Surrogate-model predictions

1. monoclinic HfO2, Li substituting for Hf paired with the Ca-on-Hf substitution at nearest-neighbour distance: ML-HSE06 (remark: shallow levels aren't counted) -1/-2 level relative to the VBM 1.58 eV
2. 4H-SiC, -1 state of vacancy-assisted Bi on C sites (with V_C): surrogate r2SCAN migration enthalpy 4.68 eV